1. glassy 52.7Y2O3-33.6ZrO2-13.7SiO2 (mol%): ML-r²SCAN+rVV10 (remark: a learned potential made the glass) mean cationic coordination number ⟨CN⟩ 6.16
2. glassy Si0.54B0.33Al0.13O1.332N0.292: ML-r²SCAN+rVV10 (remark: a learned potential made the glass) mean cationic coordination number ⟨CN⟩ 3.64
3. glassy Si0.53Zr0.32Ge0.15O1.556N0.296: ML-r²SCAN+rVV10 (remark: a learned potential made the glass) mean cationic coordination number ⟨CN⟩ 4.62
4. glassy 59.2HfO2-28.9La2O3-12Al2O3 (mol%): ML-r²SCAN+rVV10 (remark: a learned potential made the glass) mean cationic coordination number ⟨CN⟩ 6.23
5. glassy 36.6WO3-30.4SiO2-28.3SrO-4.7B2O3 (mol%): ML-r²SCAN+rVV10 (remark: a learned potential made the glass) mean cationic coordination number ⟨CN⟩ 5.15
6. glassy 33.3Al2O3-39.7MgO-18.4SiO2-8.5Na2O (mol%): ML-r²SCAN+rVV10 (remark: a learned potential made the glass) mean cationic coordination number ⟨CN⟩ 4.53
7. glassy Hf0.54Y0.46O0.979N0.527: ML-r²SCAN+rVV10 (remark: a learned potential made the glass) mean cationic coordination number ⟨CN⟩ 5.88
8. amorphous Zr73La27 oxynitride with 36% N: ML-r²SCAN+rVV10 (remark: a learned potential made the glass) mean cationic coordination number ⟨CN⟩ 6.06
9. amorphous Zn77In14W9 oxide: ML-r²SCAN+rVV10 (remark: a learned potential made the glass) mean cationic coordination number ⟨CN⟩ 4.51
10. glassy 38.9Ga2O3-25.7Ta2O5-12.4Y2O3-23SiO2 (mol%): ML-r²SCAN+rVV10 (remark: a learned potential made the glass) mean cationic coordination number ⟨CN⟩ 5.08
11. glassy 71.2ZrO2-11.3La2O3-15.8SiO2-1.7Al2O3 (mol%): ML-r²SCAN+rVV10 (remark: a learned potential made the glass) mean cationic coordination number ⟨CN⟩ 6.20
12. glassy 76.9SiO2-9.9P2O5-13.2ZrO2 (mol%): ML-r²SCAN+rVV10 (remark: a learned potential made the glass) mean cationic coordination number ⟨CN⟩ 4.17